Rough figures, taken from calculations and perturbed at random.

This section concerns interstitial Mg (Mg_i) diffusion in fluorite-type CaF2 (Fm-3m, 2+ charge state), whose 3D migration barrier in approximate r²SCAN is 2.06 eV.
Approximate HSE | Nb replacing Hf next to N replacing O in monoclinic HfO2 (remark: the host may rearrange around N_O–Nb_Hf(+4)) | (3+/4+) CTL below the CBM | 4.71 eV
For reference, the approximate r²SCAN segregation energy from bulk In0.5Ga0.5As for Zn replacing Al, Ga or In at the interface of In0.5Al0.5As grown on (001) In0.5Ga0.5As (0.72 x 10^14 cm^-2) is 0.05 eV.
Method: approximate r²SCAN; property: 3D migration barrier; structure: interstitial N (N_i) diffusion in diamond-cubic Si (Fd-3m, 1- charge state); value: 0.19 eV.
